AcNi6Ge6 (No. 191) by ML-r²SCAN -> plasma frequency 3.4 eV
SrPdSi2 (No. 199) by ML-r²SCAN -> predicted band gap 0.0 eV